Estimates, from a fitted model

Columns: ML-estimated stiffness coefficient C44 [GPa]; ML-estimated enthalpy of formation [eV per atom]
La3Sb7 is 27.2, -0.91
FeTe3 is 40.6, -0.15
Fe0.8Cr0.2 is 116, 0.04
Na2PtBr6 (Fm-3m) is 7.7, -1.03
Ba3ClF5 is 23.9, -4.00
La3Cd29Si4Rh10 is 38.1, -0.35
V0.95Ga0.05 is 43.3, -0.08
Gd2Ti3O9 is 89, -3.56
Lu2Sn1.98Si0.02O7 (Fd-3m, #227) is 92, -2.87
Nb0.8Mo0.2 is 30.0, -0.06
HoRh2B2C (I4/mmm, #139) is 37.5, -0.61
PbMg0.78Nb0.22O3 is 61, -1.96
Fe0.12Co0.88 is 124, -0.03
V0.24Ta0.76 is 60, -0.02